Estimated by a model fitted to DFT

Iron at a hafnium site paired with the hafnium vacancy in polar orthorhombic HfO2 was studied in ML-predicted HSE06 (remark: shallow levels aren't counted), where its -5/-6 level below the conduction band minimum equals 2 eV.